Machine-learning estimates, not calculations

At the ML-predicted HSE06 hybrid DFT level, the P_N–Sr_B complex in BN (F-43m, no. 216) (remark: shallow levels aren't counted) shows an E(3+/+) - E_VBM of 0.71 eV.
At the surrogate HSE06 hybrid DFT level, the Y_Si–C_i complex in β-Si3N4 (remark: shallow levels aren't counted) shows an E(+/0) - E_VBM of 1.72 eV.
At the estimated HSE06 hybrid DFT level, the Ca_Hf–Te_O complex in o-HfO2 (Pca21, no. 29) (remark: shallow levels aren't counted) shows an E(2−/4−) - E_VBM of 5.86 eV.
At the estimated HSE06 hybrid DFT level, the Ag_Si–H_i complex in 4H-SiC (remark: shallow levels aren't counted) shows an E(+/0) - E_VBM of 0.25 eV.
At the estimated HSE06 hybrid DFT level, the Si_O–W_Al complex in θ-Al2O3 (C2/m, no. 12) (remark: shallow levels aren't counted) shows an E(2+/+) - E_VBM of 2.49 eV.
According to ML-predicted HSE06 hybrid DFT, In on Hf's site next to Li on Zr's site in HfZrO4 (Pc) (an ordered alloy) (remark: shallow levels aren't counted) has an E(+/0) - E_VBM of 0.56 eV.
At the ML-estimated HSE06 hybrid DFT level, the Cl_i–Na_i complex in diamond cubic Si (remark: shallow levels aren't counted) shows an E(+/0) - E_VBM of 0.86 eV.
At the surrogate HSE06 hybrid DFT level, the C_O–P_Ge complex in α-quartz GeO2 (remark: shallow levels aren't counted) shows an E(3+/+) - E_VBM of 1.53 eV.
According to estimated HSE06 hybrid DFT, the Ag_Cd–Na_Cd complex in zinc blende CdTe (remark: shallow levels aren't counted) has an E(0/−) - E_VBM of 0.09 eV.
At the ML-predicted HSE06 hybrid DFT level, Ag on Al's site next to a vacancy of N in wurtzite AlN (P63mc) (remark: shallow levels aren't counted) shows an E(−/2−) - E_VBM of 5.3 eV.
At the ML-estimated HSE06 hybrid DFT level, S on O's site next to interstitial C in beta-Ga2O3 (C2/m) (remark: shallow levels aren't counted) shows an E(4+/2+) - E_VBM of 1.21 eV.
At the surrogate HSE06 hybrid DFT level, the I_N–Li_Ga complex in wurtzite GaN (remark: shallow levels aren't counted) shows an E(2+/+) - E_VBM of 0.34 eV.